Machine-learning estimates, not calculations

[ML-predicted r2SCAN+rVV10] NbGa3(112)/Pt2Si(112) stack: work per unit area to separate the interface into two free surfaces = 3.04 J m-2
[ML-predicted r2SCAN+rVV10] La(111) on NaF(110) (rock salt structure) (remark: this method failed a lab check: a work of adhesion's change between two substrates): reversible work per unit area to separate the interface into two free surfaces = 0.79 J m-2
[ML-predicted r2SCAN+rVV10] VIr3(111)/NbAu2(10-10) stack: work per unit area to separate the interface into two free surfaces = 5.31 J m-2
[ML-predicted r2SCAN+rVV10] Pa(101)/Pr(0001) stack: work per unit area to separate the interface into two free surfaces = 2.43 J m-2
[ML-predicted r2SCAN+rVV10] Ba(110) on an orthorhombic perovskite-structured NaTaO3(001) substrate (remark: this method failed a lab check: a work of adhesion's change between two substrates): reversible work per unit area to separate the interface into two free surfaces = 1.22 J m-2
[ML-predicted r2SCAN+rVV10] Na2PtO2(001)/SrS2(001) stack: work per unit area to separate the interface into two free surfaces = 0.44 J m-2
[ML-predicted r2SCAN+rVV10] Fd-3m Bi2Sn2O7(110) on Pbcn Rh2O3(001): work per unit area to separate the interface into two free surfaces = 1.17 J m-2
[ML-predicted r2SCAN+rVV10] SrSn(010)/HfC(100) stack: work per unit area to separate the interface into two free surfaces = 0.98 J m-2
[ML-predicted r2SCAN+rVV10] I4/mmm Na2HgO2(001) on F-43m ScAuSn(100): work per unit area to separate the interface into two free surfaces = 0.55 J m-2
[ML-predicted r2SCAN+rVV10] ScPO4(100)/Al5C3N(0001) stack: work per unit area to separate the interface into two free surfaces = 0.94 J m-2
[ML-predicted r2SCAN+rVV10] CoSi2(110)/NbB2(10-11) stack: work per unit area to separate the interface into two free surfaces = 3.16 J m-2
[ML-predicted r2SCAN+rVV10] BP(111)A/YCuO2(11-20) stack: work per unit area to separate the interface into two free surfaces = 1.72 J m-2
[ML-predicted r2SCAN+rVV10] ZnAs(001)/Ag2BaSnSe4(010) stack: work per unit area to separate the interface into two free surfaces = 0.43 J m-2
[ML-predicted r2SCAN+rVV10] Ti2AlC(0001)/YCu5(10-10) stack: work per unit area to separate the interface into two free surfaces = 3.56 J m-2
[ML-predicted r2SCAN+rVV10] Ni3S2(01-12)/Sc5Si3(10-10) stack: work per unit area to separate the interface into two free surfaces = 3.69 J m-2
[ML-predicted r2SCAN+rVV10] P63/m PrBr3(11-20) on I4/mmm Sr4As2O(101): work per unit area to separate the interface into two free surfaces = 0.51 J m-2